Neural-network predictions (not calculations).

With ML-r2SCAN+rVV10 with HSE06 band edges, we obtain for a RbSmO$_{2}$(0001)/PrSF(001) junction (remark: 4f levels left out) a valence offset (film less substrate) of 1.80 eV.
With ML-r2SCAN+rVV10 with HSE06 band edges, we obtain for a LiF(100)/ferroelectric orthorhombic ZrO$_{2}$(110) junction, coincidence cell 3 a valence offset (film less substrate) of -3.04 eV.